Estimates from a network trained on simulations (not calculations)

Co2Ga2ScSn (I4/mmm) by ML-r²SCAN -> average volume per atom 16.0 Å3/atom